Predictions of a model fitted to DFT (not simulated directly).

Within an ML model of the study of adsorption in HSE06 (starting from r2SCAN's structures), a (100)-oriented Pr$_{2}$HfO$_{5}$ surface (Aea2, #41) is found to have an adsorption energy E$_{ads}$ of H$_{2}$O calculated with the HSE06 hybrid functional of -0.92 eV.

RbI (Pm$\bar{3}$m, #221) was studied in ML-r2SCAN and r2SCAN+rVV10, where its static dielectric constant ε$_{0}$ equals 7.0.

Within ML-r2SCAN and HSE06, CaMgWSe2O9 (C2/m) is found to have a static dielectric constant ε$_{0}$ of 9.6.

Ra$_{2}$NaScO$_{4}$ (Pbam, #55) was studied in ML-r²SCAN, where its high-frequency dielectric constant ε$_{∞}$ (r2SCAN) equals 3.84.

PtSb/Si(111) was studied in ML-r²SCAN, where its interface energy equals -0.14 J/m^2.

Within ML-r2SCAN with HSE06 band edges, TaPt2 on diamond(001) (remark: this method failed a lab check) is found to have a Schottky barrier Φ$_{n}$ of 4.24 eV.

2L-WSe$_{2}$ was studied in ML-r2SCAN+rVV10 (remark: this method failed a lab check), where its ideal work of separation equals 0.350 J/m^2.

Within ML-r²SCAN, BaRhZn2 (Cmcm) is found to have a shear modulus of elasticity of 19.4 GPa.